Surrogate-model predictions

surrogate r2SCAN+rVV10 predicts that Fm-3m KH(100) on R-3c Al2O3(0001) has a work of separation of 1.5 J/m².
surrogate r2SCAN+rVV10 predicts that rhombohedral nickel subsulfide (21-31) deposited on cubic cadmium sulfide (110) (remark: this method failed a lab check: work of separation) has a work of separation of 0.4 J/m².
surrogate r2SCAN+rVV10 gives orthorhombic Cu3Sn(021) deposited on tetragonal tin(110) a work of separation of 1.5 J/m².
surrogate r2SCAN+rVV10 predicts that Cmcm Pd3Te2(021) on P-3m1 CaI2(0001) (remark: this method failed a lab check: work of separation) has a work of separation of 0.3 J/m².
surrogate r2SCAN+rVV10 predicts that hexagonal Zr5Ge3(0001) deposited on cubic gallium arsenide (111)B (remark: this method failed a lab check: work of separation) has a work of separation of 2.6 J/m².
surrogate r2SCAN+rVV10 gives Im-3m Li(110) on Pm-3m YB6(110) a work of separation of 2.5 J/m².
surrogate r2SCAN+rVV10 predicts that hexagonal Zr5Al3C(10-11) deposited on monoclinic tantalum ditelluride (20-1) has a work of separation of 1.6 J/m².
surrogate r2SCAN+rVV10 gives P4/nmm ThOSe(001) on F-43m ScNiBi(100) a work of separation of 1 J/m².
surrogate r2SCAN+rVV10 gives tetragonal tungsten disilicide (001) deposited on cubic germanium(110) (remark: this method failed a lab check: work of separation) a work of separation of 2.1 J/m².
surrogate r2SCAN+rVV10 predicts that bcc molybdenum(110) deposited on rhombohedral Bi2Te2Se(0001) (remark: this method failed a lab check: work of separation) has a work of separation of 1.8 J/m².
surrogate r2SCAN+rVV10 gives cubic sodium fluoride (100) deposited on PbFCl-type barium hydride bromide (001) a work of separation of 0.3 J/m².
surrogate r2SCAN+rVV10 predicts that iridium(111)/magnesium fluoride (101) (remark: this method failed a lab check: a work of adhesion's change between two substrates) has a work of separation of 0.6 J/m².
surrogate r2SCAN+rVV10 gives hexagonal Pt2Si3(0001) deposited on cubic V3Sb(100) a work of separation of 3.3 J/m².
surrogate r2SCAN+rVV10 gives P6222 NbGe2(0001) on Pm-3m TbZn(111) a work of separation of 3.1 J/m².
surrogate r2SCAN+rVV10 gives calcium(001)/molybdenum dioxide (010) (remark: this method has passed no lab check, and failed one on pairs that react) a work of separation of 2.6 J/m².
surrogate r2SCAN+rVV10 predicts that C15 YNi2(111) deposited on tetragonal tin(100) has a work of separation of 2.8 J/m².